ML-r2SCAN+rVV10 gives Al₈Si₃SnS₄ (001) [P2/m] an ionization potential (IP) of 5.02 eV.

ML-DFT-r2SCAN gives the (101) surface of La2Sc13CoO24 [P-1] an ionization potential (IP) of 5.46 eV.

ML-DFT-r2SCAN gives Pb₂SbF₇ (110) [Fmm2] an ionization potential (IP) of 7.28 eV.

ML-DFT-r2SCAN predicts that Cs₂C₂ (112̄1) [P6̄2m] has an ionization potential (IP) of 3.30 eV.

ML-r2SCAN+rVV10 gives ordered ZrSe₀.₇₅S₁.₂₅ (112̄0) [R3m] an ionization potential (IP) of 5.87 eV.

ML-DFT-r2SCAN predicts that Hf₆TeO₆N₆ (314̄2) [R3̄] has an ionization potential (IP) of 5.21 eV.

ML-DFT-r2SCAN gives ZrTa₂O₇ (310) [C2/m] an ionization potential (IP) of 7.00 eV.

ML-r2SCAN+rVV10 predicts that the (100) surface of NaSnO(VO4) [C2/c] has an ionization potential (IP) of 7.17 eV.

ML-DFT-r2SCAN gives Ca₃AsSb (100) [Pnma] an ionization potential (IP) of 2.83 eV.

ML-r2SCAN+rVV10 gives Rb₃(SH)S (101̄) [P2₁/c] an ionization potential (IP) of 2.81 eV.

ML-r2SCAN+rVV10 gives SrTaO₂N (410) [Pmn2₁] an ionization potential (IP) of 5.22 eV.

ML-r2SCAN+rVV10 predicts that the (011) surface of Tl2PdSc4Se8 [P-1] has an ionization potential (IP) of 5.22 eV.

ML-r2SCAN+rVV10 gives BaLuCuSe₃ (001) [Cmcm] an ionization potential (IP) of 4.42 eV.

ML-r2SCAN+rVV10 predicts that the (102) surface of Ti3Pt4Bi4 [I-42m] has an ionization potential (IP) of 4.29 eV.

ML-DFT-r2SCAN gives Nd₄Cu₂O₇ (001) [P2₁/c] (remark: 4f levels left out) an ionization potential (IP) of 4.79 eV.

ML-DFT-r2SCAN gives Au₅O₈ (101) [C2/m] an ionization potential (IP) of 6.64 eV.

ML-DFT-r2SCAN predicts that RbBNb₂O₇ (111) [P4/mmm] has an ionization potential (IP) of 6.13 eV.

ML-DFT-r2SCAN gives CuGaSeS (010) [Cc] an ionization potential (IP) of 5.37 eV.

ML-DFT-r2SCAN predicts that N₂Cr₂Sc₃O₁₀ (100) [Cmce] has an ionization potential (IP) of 5.60 eV.

ML-r2SCAN+D4 gives P₂O₅ (001) [P2₁/m] an ionization potential (IP) of 9.75 eV.

ML-DFT-r2SCAN gives Cs₃Sb₂Br₉ (001) [P1̄] an ionization potential (IP) of 5.97 eV.

ML-DFT-r2SCAN predicts that Li₃Cd₂NbO₆ (001) [Fddd] has an ionization potential (IP) of 5.36 eV.

ML-r2SCAN+rVV10 predicts that Rb₂AgLuCl₆ (100) [Fm3̄m] has an ionization potential (IP) of 5.88 eV.

ML-r2SCAN+rVV10 predicts that RbLi₂Sb (111) [Fm3̄m] has an ionization potential (IP) of 2.09 eV.

ML-DFT-r2SCAN predicts that BaY₂BeO₅ (110) [Pna2₁] has an ionization potential (IP) of 4.54 eV.

ML-DFT-r2SCAN gives LaAl(BO₃)₂ (213̄1) [R3̄] an ionization potential (IP) of 6.53 eV.

ML-DFT-r2SCAN gives Ti₂PoO₆ (001) [C2/m] an ionization potential (IP) of 5.96 eV.

ML-r2SCAN+rVV10 gives Zn₃In₄SnS₁₀ (102̄) [P1̄] an ionization potential (IP) of 5.67 eV.

ML-DFT-r2SCAN gives the (110) surface of Lu3Ga2BAs4N2 [Pmc21] an ionization potential (IP) of 4.50 eV.

ML-r2SCAN+rVV10 predicts that TlBiSe₂ (011̄2) [R3̄m] has an ionization potential (IP) of 4.92 eV.

ML-DFT-r2SCAN gives LuVTe₄ (011) [P2₁/c] an ionization potential (IP) of 5.28 eV.

ML-r2SCAN+U+rVV10 predicts that Ni(BiF₄)F (100) [Pnma] has an ionization potential (IP) of 7.94 eV.